Estimates only: a machine-learned model predicted what each named method would give, and no value below is a calculation or measurement. Some random noise has been added.

Result for Bi on the Si sublattice at the interface of SiGe(110) with an overlayer of WSi2 (remark: an idealized interface), ML-predicted r2SCAN level, solute segregation energy (energy with the dopant at its preferred interface site less that with it in the semiconductor): about -1.06 eV.
ML-predicted r2SCAN predicts the interfacial work of separation for Cu3Au(111) on CrB-type VB(101) with C impurities at 5.9e14 cm⁻² trapped beneath the film (remark: not checked against measurements) to be 2.3 J m⁻².
For reference, the ML-predicted r2SCAN segregation energy (best interface site versus semiconductor bulk, negative values favour pile-up) for a single P atom replacing Si at an interface site in the Cu (fcc)/Si(100) stack (remark: an idealized interface) is about -0.7 eV.
[ML-predicted r2SCAN] The work of separation (relaxed, with the impurity staying on whichever surface gives the lower energy) for the TiN(001)/CrB-type VB(111) interface with P impurities at 7.6e14 cm⁻² (remark: not checked against measurements) is 0.4 J m⁻².
According to ML-predicted HSE06, the complex binding energy (neutral pair from neutral constituents, energy released on pairing) for the Be_Ge-Ba_Ge associate in α-Ge equals about 1.6 eV.
Question: For an interface holding O at a coverage of 0.54 ML between Ag(111) and molybdenum disilicide-type MoSi2(001) (remark: this method has passed no lab check, and failed one on pairs that react), what is the relaxed work of separation (impurity left on the energetically preferred surface) in ML-predicted r2SCAN+rVV10? Answer: 0.6 J m⁻².
The entry for an Al_{Hf}-N_{i} pair in o-HfO2 (Pca2_1, orthorhombic) records the ML-predicted HSE06 binding energy (positive if they attract) (between neutral defects) as 1.4 eV.
